Estimates for ideal, clean interfaces

{"compound": "Zn(0001)/OsB2(210) interface", "method": "estimated r2SCAN+rVV10", "remark": "this method has passed no lab check, and failed one on pairs that react", "interfacial work of separation [J/m^2]": 2.1}